Compound & Space group & Case & Theory & Remark & Result \\
\hline
AgGeMg$_{5}$ & P4/mmm & - & ML-PBEsol+SOC & - & electron-phonon resistivity at 300 K 13 μΩ-cm \\
AlHf$_{3}$N$_{4}$ & Pm$\bar{3}$m & neutral N vacancy defect, in the nitrogen-rich limit & ML-r2SCAN & - & formation energy 2.3 eV \\
S$_{7}$Y$_{5}$(1 1 $\bar{2}$) surface & C2/m & - & ML-RPBE & - & RPBE ΔE$_{ads}$(*N) 0.3 eV \\
CaIn$_{4}$P$_{4}$ & R3 & P-on-In antisite & ML-r2SCAN with HSE06 band edges & further charges may be stable & trap level E$_{t}$ − E$_{v}$ (−/0) 1.0 eV \\
monolayer Sb2Te3 on As(0001) & - & - & ML-r2SCAN+rVV10 with HSE06 band edges & this method failed a lab check & n-type SBH -0.1 eV \\
GeCOF6 & P1 & - & ML-r2SCAN & - & electron effective mass m* 1.0 mₑ \\
Bi in Rh at 700 K & - & - & ML-r2SCAN & - & free energy change per solute atom on segregation from the bulk to grain boundaries -0.9 eV \\
HO$_{2}$Sc & P2$_{1}$/m & - & ML-r2SCAN & - & compression modulus 113 GPa \\
AlNa$_{2}$O$_{10}$STeV & Pmm2 & - & ML-HSE06 & - & estimated band gap E$_{g}$ 4.0 eV \\
titanium niobium hafnium oxide glass (Nb/(Ti+Nb+Hf) = 0.13, Hf/(Ti+Nb+Hf) = 0.11) & - & - & ML-r2SCAN+rVV10 & a learned potential made the glass & Young's modulus of elasticity 121 GPa \\
rhombohedral RbNdS$_{2}$(10$\bar{1}$1)/cubic Ge(100) heterojunction & - & - & ML-r2SCAN+rVV10 with HSE06 band edges & 4f levels left out & VBO (RbNdS$_{2}$ − Ge) -2.3 eV \\
GaNi$_{8}$ & I4/mmm & - & ML-vdW-DF3-opt2 & - & estimated band gap E$_{g}$ 0.0 eV \\
GeO$_{3}$Sr & C222$_{1}$ & H interstitial & ML-r2SCAN with HSE06 band edges & further charges may be stable & trap level E$_{t}$ − E$_{v}$ (0/+) 4.2 eV \\
HfNi$_{4}$Sn$_{4}$Ti & P$\bar{6}$2c & - & ML-r2SCAN & - & estimated band gap E$_{g}$ 0.0 eV \\
body-centered cubic Ta & - & Si in dilute solid solution & ML-r2SCAN & - & heat of solution ΔH$_{sol}$ from the pure element -0.7 eV \\
Mn$_{2}$Ni$_{9}$Te & P4/mmm & - & ML-r2SCAN+rVV10 & - & E$_{form}$ -0.1 eV/atom \\